{"compound": "amorphous Ti46S48Te6", "method": "ML-r2SCAN with HSE06's shift", "remark": "a learned potential made the glass; this method failed a lab check", "predicted Tauc gap [eV]": 2.31}
{"compound": "amorphous Y41N31Mg16Si12 oxide", "method": "ML-r2SCAN with HSE06's shift", "remark": "a learned potential made the glass; this method failed a lab check", "predicted Tauc gap [eV]": 4.47}
{"compound": "a-B36.8Bi3.2O60", "method": "ML-r2SCAN with HSE06's shift", "remark": "a learned potential made the glass; this method failed a lab check", "predicted Tauc gap [eV]": 5.76}
{"compound": "a-Si13.7Te13.3Ge6.3O66.7", "method": "ML-r2SCAN with HSE06's shift", "remark": "a learned potential made the glass; this method failed a lab check", "predicted Tauc gap [eV]": 4.01}
{"compound": "a-Ti27.4Y12.9O30.4N29.2", "method": "ML-r2SCAN with HSE06's shift", "remark": "a learned potential made the glass; this method failed a lab check", "predicted Tauc gap [eV]": 3.07}
{"compound": "amorphous Sn30Si14Se56", "method": "ML-r2SCAN with HSE06's shift", "remark": "a learned potential made the glass; this method failed a lab check", "predicted Tauc gap [eV]": 1.33}
{"compound": "a-Nb21.4Ta5.5Hf2O71.1", "method": "ML-r2SCAN with HSE06's shift", "remark": "a learned potential made the glass; this method failed a lab check", "predicted Tauc gap [eV]": 4.21}
{"compound": "a-Ta21.4Zn12.6O66", "method": "ML-r2SCAN with HSE06's shift", "remark": "a learned potential made the glass; this method failed a lab check", "predicted Tauc gap [eV]": 4.70}
{"compound": "a-Sr22.7La21.8O55.5", "method": "ML-r2SCAN with HSE06's shift", "remark": "a learned potential made the glass; this method failed a lab check", "predicted Tauc gap [eV]": 4.29}
{"compound": "a-Zr11.9Ta7.7Te7.1Ge5.4O67.9", "method": "ML-r2SCAN with HSE06's shift", "remark": "a learned potential made the glass; this method failed a lab check", "predicted Tauc gap [eV]": 4.37}
{"compound": "a-W27.2Al2.4O40.8N29.6", "method": "ML-r2SCAN with HSE06's shift", "remark": "a learned potential made the glass; this method failed a lab check", "predicted Tauc gap [eV]": 3.02}
{"compound": "amorphous Mg66Ni22Si12 oxide", "method": "ML-r2SCAN with HSE06's shift", "remark": "a learned potential made the glass; this method failed a lab check", "predicted Tauc gap [eV]": 4.34}